Estimated by a model fitted to DFT

Formula, System, Functional, Remark, Result
3C-GaP, C on Ga's site next to Li on Ga's site, ML-HSE06, -, pair binding energy (C_Ga(+1) + Li_Ga(0) → C_Ga–Li_Ga(+1)) 0.85 eV
4H-SiC, P_C-Ni_i pair, estimated HSE06, shallow levels aren't counted, transition level above valence band (+1/0) 2.46 eV